Sr₃Ga₃SbSi₂O₁₄ in P321
functional: ML-r2SCAN meta-GGA
max. shear d coefficient: 10 pC/N

Ti₅Re₄ in P3̄m1
functional: ML-r2SCAN meta-GGA
minimum unscreened plasma energy over polarizations: 4.0 eV